Surrogate-model predictions

Formula & Space group & Case & Theory & Result \\
\hline
wurtzite ZnO & P63mc & C on O's site next to F on O's site & ML-hybrid DFT (HSE06) & pairing energy ((C$_{O}$–F$_{O}$)$^{+1}$ from C$_{O}^{0}$ + F$_{O}^{+1}$, energy released on pairing) 0.12 eV \\
CuAu-I ordered InGaAs2 & P-4m2 & Sn on Ga's site next to Zn on Ga's site, an ordered alloy & estimated hybrid DFT (HSE06) & pairing energy (neutral pair from neutral constituents, energy released on pairing) 0.89 eV \\